# A fitted model's guesses for real and hypothetical materials

With ML-r2SCAN+rVV10 with HSE06 band edges, we obtain for a cubic Cu(100)/tetragonal Na₄OI₂(001) stack (remark: this method failed a lab check) a Φ_Bn of 1.39 eV. With ML-DFT-r2SCAN, we obtain for an amorphous SiO₂–HfO₂ dielectric stack incorporating a layer of Al–Bi–O with cation fractions of 50% Al and 50% Bi (remark: a learned potential made the glass; this method failed a lab check; the HfO2 is largely crystalline) a Vth change of -0.355 V. Calculations on a-Ge₀.₃₁Sb₀.₂₉Se₀.₂₈S₀.₁₂ with ML-r2SCAN+D3 (remark: a learned potential made the glass) yield a predicted band gap E_g excluding band-tail states of 1.20 eV. With ML-DFT-HSE06, we obtain for H3 Li1 N6 Sb2 (#14) a predicted electronic band gap of 3.15 eV. With ML-DFT-HSE06, we obtain for Zn9Se4S2O3 (I422) an optical permittivity ε_opt of 5.57. Calculations on an As3 In4 P1(100) slab (#215) (from the bulk band edges) with ML-DFT-r2SCAN yield a valence band maximum below the vacuum level of 4.93 eV. With ML-r2SCAN+rVV10, we obtain for the VOBr₂ bilayer (remark: this method failed a lab check) a work of separation W_sep of 0.235 J/m^2. Calculations on Ti3Au on SiGe(001) with ML-DFT-r2SCAN yield an interface energy per unit area of 0.05 J/m^2. With ML-DFT-r2SCAN, we obtain for the (210) face of zirconium copper silicide (ZrCuSi) (#62) a surface formation energy of 1.83 J/m^2. Calculations on bilayer NbCoSe2 with ML-r2SCAN+rVV10 (remark: this method failed a lab check) yield a work of separation W_sep of 0.363 J/m^2. Calculations on an amorphous SiO₂–HfO₂ dielectric stack incorporating a layer of Ca–Ta–O with cation fractions of 50% Ca and 50% Ta with ML-DFT-r2SCAN (remark: a learned potential made the glass; this method failed a lab check; the HfO2 is largely crystalline) yield a Vth change of -0.472 V. Calculations on hydrogen in an interstitial position (Hᵢ) in yttrium molybdenum oxide (Y₆MoO₁₂) (#148) with ML-r2SCAN with HSE06 band edges (remark: further charges may be stable) yield a (+1/0) charge transition level above the VBM of 2.79 eV. Calculations on a Mg1 Na2 S4 Si1(110) slab (#121) with ML-r2SCAN+rVV10 yield a valence band maximum below the vacuum level of 4.42 eV. Calculations on B6 Ge3 Hf19 Nd1 Sc1 (#143) with ML-DFT-r2SCAN (remark: 4f levels left out) yield a predicted electronic band gap of 0.00 eV. With ML-r2SCAN+rVV10 with HSE06 band edges, we obtain for a hexagonal Ta₄AlC₃(0001)/rhombohedral Ba₂PCl(0001) stack (remark: this method failed a lab check) a Φ_Bn of 1.12 eV. Calculations on the Ni-Au-Al compound Ni₂AuAl₂ (#44) with ML-DFT-r2SCAN yield a predicted electronic band gap of 0.00 eV. With ML-DFT-r2SCAN, we obtain for Cl1 F1 O1 Se1 (#4) a high-frequency dielectric constant ε_∞ (r2SCAN) of 3.00. Calculations on potassium tungsten oxide (K₅W₃O₁₂) (#2) with ML-r2SCAN+U yield a predicted electronic band gap of 1.69 eV. With ML-r2SCAN+rVV10, we obtain for C14H7N4O12K (P-1) a m_h* of 13.1 m0. Calculations on amorphous Te77Hf13W10 oxide with ML-r2SCAN+rVV10 (remark: a learned potential made the glass) yield a density of 6.05 g cm⁻³. With ML-r2SCAN and r2SCAN+rVV10, we obtain for As1 Ba1 Mg1 P1 (#187) a static ε_r of 12.9. With ML-DFT-HSE06, we obtain for S vacancy in YScS3 (C2/m) (remark: further charges may be stable) a (+1/0) charge transition level above the VBM of 1.97 eV. With ML-DFT-r2SCAN, we obtain for the V-Sn-Rh-Zn compound VSnRhZn (#216) an elastic shear modulus of 36.9 GPa. With ML-DFT-r2SCAN, we obtain for K3Y2BiO6 (C2/m) a formation energy from the elements of -2.49 eV per atom.